Machine-learning estimates (not calculations):

ML-r2SCAN+rVV10 predicts that orthorhombic Li₄IBrCl₂ (space group Pmn2₁, No. 31) has a CBM effective mass of 0.43 m₀.

ML-r²SCAN gives triclinic Cs₂AcPuO₆ (space group P1̄, No. 2) a CBM effective mass of 18.1 m₀.

ML-r²SCAN gives trigonal KTaTeSe₆ (space group P3̄1c, No. 163) a CBM effective mass of 0.71 m₀.

ML-r²SCAN gives Li4Be3(PO4)3Cl (space group P-43n) a CBM effective mass of 0.57 m₀.